Estimates for ideal, clean interfaces

Formula, Theory, Remark, Work of separation (WoS) [J/m^2]
film of Au(110) on CaCO3(10-14), estimated r2SCAN+rVV10, this method failed a lab check: work of separation, 0.6